Li2CaNd2SnSe7 (I-4) / ML-r²SCAN / r2SCAN-calculated ε_inf 7.02
K4NaAuP2 (P63/mmc) / ML-r²SCAN / r2SCAN-calculated ε_inf 5.52
Ag2MoSe4 (Fd-3m) / ML-HSE / electronic dielectric constant 9.0
SrCdNiWO6 (Pc) / ML-r²SCAN+U and HSE06 / electronic dielectric constant 4.58
GaCuF6 (P-1) / ML-r²SCAN+U and HSE06 / electronic dielectric constant 2.88
RaLaGe7P17 (R-3) / ML-r²SCAN / electronic dielectric constant 11.2
Ba2FeTaO6 (I4/mmm) / ML-HSE / electronic dielectric constant 4.89
GaCoAg10O8 (Pbca) / ML-r²SCAN / r2SCAN-calculated ε_inf 7.76